BiCaPO5 (space group P3_221, trigonal) by ML-DFT-r2SCAN => max. shear d coefficient 21.0 pC/N
IrMoHf2 (space group Fm-3m, cubic) by ML-DFT-r2SCAN => stiffness matrix element C11 347 GPa
Y2Sc2Ca2S (space group I4/mmm, tetragonal) by ML-r2SCAN+rVV10 => reflectance at 633 nm 53.4 %
SnPdNiHf (space group F-43m, cubic) by ML-DFT-r2SCAN => Re(ε) at 633 nm 4.8
Ca2Hf4CuRhO11F3 (space group P3) by ML-r2SCAN+U => Weiss temperature θW -2 K
GaNiNb (space group C2/c, monoclinic) by ML-DFT-r2SCAN => plasmonic FOM (−Re ε/Im ε) at 633 nm 0.01
Ti18Si2Ge (space group P3m1, trigonal) by ML-DFT-r2SCAN => inverse volume compressibility 120 GPa
Ge10Te3 (space group Im-3) by ML-r2SCAN+rVV10 => estimated Eg^dir 0.59 eV